# Neural-network predictions (not simulated directly)

Within ML-HSE06, the Cu2 Hf1 O4 (001) surface [P-1, no. 2] (from the bulk band edges) is found to have an ionization potential of 7.08 eV.

Within ML-r2SCAN+rVV10, a RuO<sub>2</sub>(110)/AlInP<sub>2</sub>(100) [zincblende (110)] stack (remark: this method failed a lab check) is found to have a work of separation of 2.16 J/m2.

Ti9V7B10As6N6 [P3m1] was studied in ML-r²SCAN, where its intraband plasma frequency equals 2.36 eV.

Within ML-r2SCAN+rVV10, Cl1 F5 Ra3 [P2<sub>1</sub>2<sub>1</sub>2<sub>1</sub>, no. 19] is found to have an elastic shear modulus of 18.8 GPa.

Within ML-r2SCAN+U, the Al4 O24 Ru8 Sb1 V3 (110) surface [C2/c, no. 15] (from the bulk band edges) is found to have an ionization potential of 4.93 eV.

Within ML-r²SCAN, the B4 Mg2 Rh5 (010) surface [Fmmm, no. 69] is found to have an electron work function of 3.82 eV.

Within ML-r2SCAN+rVV10 with HSE06 band edges, Se-site As (As<sub>Se</sub>) in Ga1 Se1 [P-6m2, no. 187] (growth conditions giving the lowest defect formation energy) (remark: further charges may be stable) is found to have a formation energy for E<sub>F</sub> in the middle of the band gap of 0.43 eV.

C<sub>20</sub>H<sub>24</sub>CdCl<sub>2</sub>N<sub>4</sub>O<sub>10</sub> [P-1, no. 2] was studied in ML-r2SCAN+rVV10, where its m<sub>e</sub>* equals 10.0 m_e.

the LaYO<sub>3</sub>–PbZr<sub>0.75</sub>Sn<sub>0.25</sub>O<sub>3</sub> heterointerface, pseudomorphic on BaSnO<sub>3</sub>(001) was studied in an ML model of a dielectric-dependent hybrid + spin-orbit coupling (remark: this method failed a lab check), where its valence-band edge of LaYO<sub>3</sub> above that of PbZr<sub>0.75</sub>Sn<sub>0.25</sub>O<sub>3</sub> equals -0.65 eV.

SrGa<sub>4</sub>(101) on BaF<sub>2</sub>(111) was studied in ML-r2SCAN+rVV10 with HSE06 band edges (remark: this method failed a lab check), where its Φ<sub>Bn</sub> equals 2.21 eV.

Within ML-r2SCAN+rVV10, Na3NbS4 [Fdd2] (remark: without LO-TO splitting) is found to have a highest phonon wavenumber at q = 0 (without LO–TO splitting) of 441 cm-1.

The Ge vacancy (V<sub>Ge</sub>) in Ge1 Sr2 Te4 [Ama2, no. 40] (growth conditions giving the lowest defect formation energy) was studied in ML-r2SCAN+rVV10 with HSE06 band edges (remark: further charges may be stable), where its formation energy for E<sub>F</sub> in the middle of the band gap equals 2.15 eV.

Within ML-r2SCAN+rVV10 with HSE06 band edges, P-4m2 AlInAs2(100) [zincblende (110)] on I4/mmm Ba2ZnN2(101) is found to have a valence-band edge of AlInAs<sub>2</sub> above that of Ba<sub>2</sub>ZnN<sub>2</sub> of -0.70 eV.

Rhodium dissolved at low concentration in As [R-3m, no. 166] was studied in ML-r2SCAN+rVV10, where its ΔH<sub>sol</sub> (elemental solute reference) equals 0.00 eV.

Within an ML model of a dielectric-dependent hybrid + spin-orbit coupling, the AgNbO<sub>3</sub>–K<sub>0.5</sub>Ag<sub>0.5</sub>Ta<sub>0.5</sub>Nb<sub>0.5</sub>O<sub>3</sub> heterointerface, pseudomorphic on Ca<sub>0.5</sub>Pb<sub>0.5</sub>Sn<sub>0.5</sub>Ti<sub>0.5</sub>O<sub>3</sub>(001) (remark: this method failed a lab check) is found to have a conduction-band edge of K<sub>0.5</sub>Ag<sub>0.5</sub>Ta<sub>0.5</sub>Nb<sub>0.5</sub>O<sub>3</sub> above that of AgNbO<sub>3</sub> of 0.34 eV.

Within ML-HSE06, non-crystalline AlSiO<sub>x</sub>N<sub>y</sub> (Al:Si = 68:32, O:N = 91:9) (remark: a learned potential made the glass) is found to have a predicted E<sub>g</sub> including tail states of 4.74 eV.